# Approximate values from a learned model for known or invented materials (not simulated directly)

ML-r2SCAN+rVV10 with HSE06 band edges predicts that a lead selenide (110)/trigonal lanthanum oxide (0001) heterostructure has a valence band offset (film relative to the substrate) of 2.05 eV.
ML-r2SCAN+rVV10 with HSE06 band edges predicts that an yttrium chromite (100)/RuGe (100) heterostructure has a valence band offset (film relative to the substrate) of -2.26 eV.
ML-r2SCAN+rVV10 with HSE06 band edges predicts that a hexagonal cadmium selenide (11-20)/Ba2BiSbO6 (01-12) heterostructure has a valence band offset (film relative to the substrate) of -0.11 eV.
ML-r2SCAN+rVV10 with HSE06 band edges gives Pmc21 ScAlN2(100) [wurtzite (11-20)] on R-3m Bi2GeTe4(0001) a valence band offset (film relative to the substrate) of -0.27 eV.
ML-r2SCAN+rVV10 with HSE06 band edges predicts that a thulium oxyiodide (001)/hexagonal molybdenum disulfide (0001) heterostructure (remark: 4f levels left out) has a valence band offset (film relative to the substrate) of -0.95 eV.
ML-r2SCAN+rVV10 with HSE06 band edges gives P63/mmc InGaO3(0001) on Pnna GeAsSe(001) a valence band offset (film relative to the substrate) of -1.87 eV.
ML-r2SCAN+rVV10 with HSE06 band edges gives a Sr3P2O8 (0001)/Ca4P2O (001) heterostructure a valence band offset (film relative to the substrate) of -3.75 eV.
ML-r2SCAN+rVV10 with HSE06 band edges gives Cmcm SnSe(010) on I41/a BaWO4(001) a valence band offset (film relative to the substrate) of 3.89 eV.